A fitted model's guesses for possibly hypothetical materials.

ML-DFT (r2SCAN) run on amorphous SiO2/HfO2 stack with an oxide layer whose cations are 75% lutetium and 25% aluminum (remark: a learned potential made the glass; this method failed a lab check; the HfO2 is largely crystalline) finished: ΔVth = -0.175 V
ML-DFT (r2SCAN) run on amorphous SiO2/HfO2 with an oxide layer of 75% Ca and 25% Ag (remark: a learned potential made the glass; this method failed a lab check; the HfO2 is largely crystalline) finished: ΔVth = -1.034 V